# Learned estimates of DFT results for known or invented materials

Crystal & Space group & Method & Degree of transport spin polarisation [%] \\
\hline
CoPd6Cu5 & Immm & ML-r2SCAN & 48 \\
Ti₄CuPd & P2₁/m & ML-r2SCAN & 0 \\
Ba7Ca14Y7NiMo2Pt7 & Cmcm & ML-r2SCAN & -8 \\
Y₈Ni & P6̄2m & ML-r2SCAN & 5 \\
Ta₂Nb₃Ge₃MoW₃ & R3̄ & ML-r2SCAN & -2 \\
Ti₁₅Mo₆Al₇ & R3̄ & ML-r2SCAN & 2 \\
ScCo₄In & F4̄3m & ML-r2SCAN & 22 \\
MnK₃P₃ & P2₁ & ML-r2SCAN & 100 \\
V₂NiPd₆ & C2/m & ML-r2SCAN & -9 \\
Ba₂AlIrO₆ & Fm3̄m & ML-r2SCAN & -100 \\
Pu₂Ni₂In & P4/mbm & ML-r2SCAN & -38 \\
Hf3MnPd12 & P4/mmm & ML-r2SCAN & 4 \\